# Surrogate-model predictions

ML-HSE06 with spin–orbit coupling predicts that the Si$_{0.78125}$Ge$_{0.1875}$Sn$_{0.03125}$/Ge$_{0.625}$Si$_{0.375}$ interface on a (001) Si$_{0.75}$Ge$_{0.25}$ substrate (remark: this method failed a lab check) has a hole barrier from the first layer into the second of -0.3 eV.
ML-DFT-r2SCAN gives Sm$_2$Cu$_2$Tl intermetallic in P4/mbm, no. 127 (remark: 4f levels left out) a predicted band gap of 0.0 eV.
ML-DFT-r2SCAN predicts that amorphous Sn79Ga14Si7 oxide (remark: a learned potential made the glass) has a static dielectric constant of 14.
ML-r2SCAN with HSE06's shift gives glassy silicon magnesium boron oxynitride (Si$_{0.59}$Mg$_{0.27}$B$_{0.14}$O$_{0.237}$N$_{0.949}$) (remark: a learned potential made the glass; this method failed a lab check) a predicted Tauc gap of 4.6 eV.
ML-DFT-HSE06 gives Co$_2$Ge$_2$SeF$_{13}$ in P-1, no. 2 a predicted band gap of 3.0 eV.
ML-DFT-r2SCAN gives the YGa–CdS (10-10) interface an interface energy of -1.7 J/m².
ML-HSE06 with spin–orbit coupling gives the Hg$_{0.0625}$Zn$_{0.6875}$Cd$_{0.25}$Se/Mg$_{0.25}$Zn$_{0.75}$Se interface on a (110) GaAs substrate (remark: this method failed a lab check) an electron barrier from the first layer into the second of 0.4 eV.
an ML model of the study of a defect (r2SCAN+rVV10, against HSE06's band edges) predicts that a Sn$_{In}$ center in InCdPS in R3m, no. 160 (remark: further charges may be stable) has a defect's formation energy in mid-gap, under the growth that favours it of -0.2 eV.
ML-DFT-r2SCAN predicts that an isolated Cu solute atom in zirconium (Zr) in P6/mmm, no. 191 has a heat of solution from its element of 0.6 eV.
ML-DFT-HSE06 predicts that a Nb$_{Si}$ center in ZnCu$_2$SiTeS$_3$ in Cm, no. 8 (remark: further charges may be stable) has a transition level above valence band (+1/0) of 0.5 eV.
ML-DFT-r2SCAN gives melt-quenched amorphous Si-Ta-O (cation ratio Si:Ta = 98:2) (remark: a learned potential made the glass) a formation energy of -2.9 eV/atom.
ML-r2SCAN+rVV10 gives TiGeCl6 in R3 a bulk modulus of 16 GPa.
ML-DFT-r2SCAN gives the (100) facet of CoMn$_4$Si$_2$P in I4/mcm, no. 140 a surface energy of 1.7 J/m².
ML-DFT-r2SCAN gives Y$_3$Mg$_3$Ir$_2$Au intermetallic in P-62m, no. 189 a plasma frequency of 3.3 eV.
ML-r2SCAN on a learned potential's paths predicts that Nd migration by the vacancy mechanism in Nd2Sn2O7 in Fd-3m (charge: 3, path: the easiest) has a migration barrier of 3.0 eV.
ML-DFT-r2SCAN predicts that Hf$_3$CN in Fddd, no. 70 has a formation energy of -1.3 eV per atom.
ML-DFT-r2SCAN predicts that CsBe2SbF8 in P-3 has a mean electron effective mass of 4 electron masses.
ML-DFT-r2SCAN gives glassy Si$_{0.44}$C$_{0.42}$N$_{0.08}$Ti$_{0.06}$ (mass density 2.366 g cm⁻³) (remark: a learned potential made the glass) a static dielectric constant of 12.
ML-r2SCAN with hybrid band edges predicts that an a-P$_{0.8}$Zr$_{0.2}$O$_{2.4}$ gate dielectric on GaN (remark: a learned potential made the glass; this method failed a lab check) has an electron barrier of 4.1 eV.
ML-DFT-r2SCAN predicts that the (041) surface of Mn6CoRu in Cmmm has a work function of 4.0 eV.
ML-DFT-r2SCAN predicts that P in Ni at 900 K has a free energy of segregation to grain boundaries of -1.0 eV.
ML-DFT-HSE06 predicts that Ba$_3$Mn$_2$O$_7$ (barium manganese oxide) in P-1, no. 2 has a predicted band gap of 3.4 eV.
ML-DFT-r2SCAN gives BaRh3Si2 in Imma a bulk modulus of 147 GPa.
ML-r2SCAN+rVV10 with HSE06 band edges predicts that tetragonal AgGaSe$_2$ (110) covered by tetragonal TiSb$_2$ (110) (remark: this method failed a lab check) has an electron barrier of 0.2 eV.
ML-DFT-r2SCAN predicts that CaAg$_2$Al intermetallic in R-3m, no. 166 has a predicted band gap of 0.0 eV.
ML-DFT-HSE06 predicts that the (001) facet of lithium iodide (LiI) in P4/nmm, no. 129 (from the bulk band edges) has an ionization potential of 7.0 eV.
ML-r2SCAN+rVV10 predicts that glassy Se$_{0.62}$Ti$_{0.38}$ (remark: a learned potential made the glass) has a density of 4.5 g/cm³.
ML-r2SCAN with HSE06 band edges predicts that a C$_{Ga}$ center in gallium phosphide (GaP) in P6$_3$mc, no. 186 (growth conditions giving the lowest defect formation energy) (remark: further charges may be stable) has a formation energy with Fermi level in mid gap of 2.8 eV.
ML-DFT-r2SCAN predicts that Mg6Ag5Zn in Immm has a plasma frequency of 7.7 eV.
ML-r2SCAN+rVV10 predicts that C$_7$H$_8$N$_2$O$_2$ in P-1, no. 2 has a mean electron effective mass of 5 electron masses.
ML-DD-RSH-CAM predicts that Ni on P's site in CdP2 in P43212 (remark: further charges may be stable) has a transition level above valence band (+1/0) of 0.3 eV.
ML-DFT-r2SCAN gives Ni$_7$Mg$_2$YGe$_2$Sb in P-1, no. 2 a resistivity at 300 K of 29 μΩ cm.